Estimates, from a fitted model

Property summary for indium silver lead oxide (In₃Ag₉PbO₁₁): ML-estimated refractive index, 2.53.